Estimates, from a fitted model

For each compound: ML-estimated Debye temperature Θ_D [K]; ML-estimated thermal conductivity [W/(m K)]; ML-estimated mean atomic volume [Å³]
ErSn₅Al, 222, 22.7, 25.1
Ge₂As, 288, 12.0, 21.8
LaGa₂Co₃, 370, 9.7, 15.89
K₃Ni₃As₃C₂O₁₄, 370, 2.20, 13.58
SmMn₂Sb₂, 235, 3.06, 25.0
B2Ni0.05Rh1.95Ta, 351, 12.6, 11.11
Pb₀.₀₆Ge₀.₉Se₀.₁Te₀.₉₄, 202, 0.98, 27.5
SrSb₅ [P6/mmm], 174, 5.7, 31.4
InRh₂P₂, 318, 14.2, 15.52
Ir0.58Rh0.27Ni0.09Se2, 234, 2.74, 19.03
Co₂AlC, 540, 26.0, 10.07
ScAsRh, 294, 7.6, 16.29
LaOs₄Sn₁₂, 258, 4.77, 22.3
Dy₃TeS₄Cl₄, 214, 1.16, 24.8
Ba₂CuTe₀.₂₂W₀.₇₈O₆, 342, 2.10, 13.47
Ga₂P₇, 384, 5.3, 18.39
NdAl₈Cu₄, 464, 34.7, 15.65
Ir₃As, 302, 13.4, 14.39
LiZn2Pt2, 267, 118, 14.11
Gd₀.₁La₀.₉PtMg, 199, 11.6, 23.2
SmPt3P, 217, 8.3, 17.38
BaSe0.4Te0.6, 183, 3.13, 39.6
CrBiSe₃, 206, 1.00, 23.4
N2CuSi, 632, 16.4, 10.05
YCuP, 401, 6.3, 17.55
MnGa6Sb2, 238, 14.7, 21.3
Nb₀.₉₂Ta₀.₀₈ [Im-3m], 263, 40.7, 18.07
As₂Os₀.₃S₀.₇, 304, 3.95, 20.4
Nd₃O₁₃Co₄, 439, 3.86, 11.86
TaReGe, 303, 7.6, 15.57
Nb₅Rh₂Pb₄, 225, 5.4, 19.76
LiSb, 217, 6.8, 22.5